Estimates, from a fitted model

Columns: ML-estimated work function [eV]; ML-estimated atomic volume [Å³]; ML-estimated compression modulus [gigapascals]; ML-estimated highest phonon frequency [meV]
CsAuBr4 5.1 35.5 10.7 31.7
Sb2 Sc1 4.5 24.2 65 26.2
Mo4 Sr1 3.0 19.00 144 36.1
Fe1 P1 S4 5.0 20.8 30.6 74.5
Cu5 Y3 3.2 19.02 76 24.4
BaSc2AgSeF7 4.7 15.65 67 68.9
Zn1.81Sn0.19N2 4.8 11.66 151 90.7
Bi1 P1 S1 Se2 (R-3m, rhombohedral) 5.1 25.3 36.9 59.8
Pd0.2Nb0.8 4.1 17.21 196 30.9
Ga3 S4 5.1 21.8 43.9 50.4
O5 Zr6 3.4 13.32 190 64.4
Al1 Si1 Te1 5.0 26.5 30.9 62.0
Zn1.4Al0.6N2 4.9 10.93 168 99.8
S3 Y1 5.1 21.3 54 62.3
Rh2 Si1 4.7 13.10 226 47.5
In4S3 4.3 25.3 34.1 35.3
Sn0.9Ge0.1PbS2 4.6 25.3 34.1 35.9
Be4 Na1 3.4 12.14 61 90.5
Fe0.6Co0.4 4.2 11.72 180 37.1
AlSe 5.4 24.3 30.1 55.1
Cs0.8Er0.2 1.8 87.8 3.22 17.1
Ge1.8123Sn0.1157Sb1.82S4.64Pb0.613 5.3 25.0 30.2 45.9
Li0.75Ta0.25Se2 4.7 21.5 34.6 40.9
Cu1 Eu1 2.9 26.7 30.7 18.6
Se0.001Ge0.999 4.7 22.7 72 36.1
As1 Cr1 Pt1 4.6 15.46 136 34.3
Cr1 P1 Se4 (C2/m, monoclinic) 4.9 23.1 29.3 60.3
F 6.5 15.15 4.01 137
La0.87Ba0.13ZnO3 4.8 12.99 134 81.3
Ba1 S6 4.7 26.0 17.7 61.9
GeH6CBr3N 4.8 16.18 10.8 358
Fe7 Se4 4.4 15.16 71 35.7